{"formula": "Ti4VRh3", "sg": "Pmmm", "xc": "ML-r²SCAN", "elastic constant (C66) [GPa]": 77.6}
{"formula": "YNi5P3", "sg": "Cmcm", "xc": "ML-r²SCAN", "elastic constant (C66) [GPa]": 78.5}